These calculated values have been blurred a little, so none is exact

When the interstitial He atom in Ti [P63/mmc] (hcp) is calculated with approximate r2SCAN, the kinetic barrier to long-range diffusion (in all three dimensions) is 0.44 eV. When nitrogen replacing an oxygen atom paired with a Zn_In substitution in bixbyite In2O3 is calculated with approximate HSE06, the transition level above valence band (+3/+2) is 1.27 eV. We ran approximate HSE06 on a missing S atom beside Cl on the S site in 2H-MoS2 [P63/mmc] and found that its energy gain upon Cl_S(0) + v_S(-1) → Cl_S–v_S(-1) is 0.76 eV. When the first-neighbour pair formed by one Ca atom in place of a host Al atom and Si on the Al sublattice in alpha-Al2O3 [R-3c] is calculated with approximate HSE06 (remark: some electrons of Ca_Al–Si_Al(-4) may be the host's own; the host may rearrange around Ca_Al–Si_Al(-4)), the transition level above valence band (-2/-4) is 8.04 eV. When a complex of a Si atom occupying a Hf site and a Li_i interstitial in monoclinic HfO2 [P21/c] is calculated with approximate HSE06, the +1/-1 thermodynamic level below the CBM is 1.33 eV. When a nearest-neighbor pair of Sn in place of one Ge atom and B on the Ge site in zinc-blende SiGe [F-43m] (an ordered alloy) is calculated with approximate HSE06 (remark: B_Ge–Sn_Ge(-1) can rearrange into a lower defect; Sn_Ge(0) can rearrange into a lower defect), the complex binding energy with E_F at the conduction band's bottom is -0.32 eV. When the In_Co–V_Co complex in CoSi2 (fluorite-type) is calculated with approximate r2SCAN, the migration energy (in all three dimensions) is 2.96 eV. When F_O–V_O pair [+1] in La2O3 (hexagonal) is calculated with approximate r2SCAN (remark: At the highest saddle the closed shell isn't the lowest electronic state; In r2SCAN a state with 2 unpaired electrons is lower at the lowest form or the saddle, and no path was calculated in it), the migration barrier (within the (0 0 1) plane) is 1.41 eV. We ran approximate HSE06 on a vacancy on the C site paired with a H interstitial in 3C-SiC [F-43m] (remark: the atom fills the vacancy) and found that its ε(+3/+1) − E_V is 1.67 eV. When the C interstitial in the +4 charge state in MgO [Fm-3m] (rock-salt) is calculated with approximate HSE06, the migration energy (in all three dimensions) is 2.37 eV. We ran approximate HSE06 on S at a C site paired with Sn replacing a C atom in C [Fd-3m] and found that its binding energy evaluated at the valence band's top is -1.12 eV. We ran approximate HSE06 on I on Te's site next to a vacancy of Cd in zinc-blende CdTe and found that its +1/-1 level, VBM-referenced is 0.68 eV. We ran approximate HSE06 on B on Si's site in orthorhombic Si2N2O and found that its transition level above valence band (+1/0) is 0.22 eV. When Sn on Ga's site next to Sn on Ga's site in wurtzite GaN is calculated with approximate HSE06, the location of ε(+2/+1) above the valence band edge is 2.98 eV. When the Si-on-Zr substitution and Al at a site normally held by Zr side by side in monoclinic ZrO2 is calculated with approximate HSE06 (remark: the host may rearrange around Al_Zr–Si_Zr(+2); the host may rearrange around Al_Zr(+1)), the binding energy (positive if they attract) (Al_Zr(+1) + Si_Zr(+1) → Al_Zr–Si_Zr(+2)) is 1.22 eV. When a vacancy of O next to a vacancy of Zn in InGaZnO4 [P2/m] (an ordered alloy) is calculated with approximate HSE06, the location of ε(+1/0) above the valence band edge is 0.84 eV.